Values estimated by a neural network for materials that may not exist (not simulated directly):

Sr2MnNbO6 in I4/mmm by ML-r2SCAN+U → shear modulus 89 GPa
tetragonal Ba-Sn-Pd-Au compound Ba₅Sn₄PdAu₄ in #123 by ML-r2SCAN+rVV10 → shear modulus 20 GPa
tetragonal TiNbO₄ (titanium niobium oxide) in #109 by ML-DFT (r2SCAN) → shear modulus 96 GPa
ZrGaSi3B in Cmme by ML-DFT (r2SCAN) → shear modulus 96 GPa
Y4Li6MgTe10 in P-1 by ML-DFT (r2SCAN) → shear modulus 22 GPa
orthorhombic AgRu₂O₄ (silver ruthenium oxide) in #62 by ML-DFT (r2SCAN) → shear modulus 58 GPa
monoclinic EuHf₂N₃ (europium hafnium nitride) in #12 by ML-DFT (r2SCAN) → shear modulus 150 GPa
Ba4SrB3Rh6 in Im-3m by ML-DFT (r2SCAN) → shear modulus 30 GPa